Formula & Symmetry & Case & Method & Remark & Result \\
\hline
P & R-3m & dilute Ir solute & ML-r2SCAN+rVV10 & - & solution energy E$_{sol}$ (elemental solute reference) 0.23 eV \\
C$_{16}$H$_{14}$Br$_{2}$Si$_{2}$ & P2$_{1}$/c, No. 14 & - & ML-r2SCAN+rVV10 & - & effective mass (holes) 6.0 mₑ \\
ZnS0.3125Te0.6875/In0.9375Al0.0625As0.125P0.875 on InP(001) & - & - & ML-HSE06 + SOC & this method failed a lab check & valence band step from In$_{0.9375}$Al$_{0.0625}$As$_{0.125}$P$_{0.875}$ to ZnS$_{0.3125}$Te$_{0.6875}$ 0.20 eV \\
Ba4SnGa3 & Pmm2 & - & ML-DFT (r2SCAN) & - & formation energy per atom -0.55 eV atom⁻¹ \\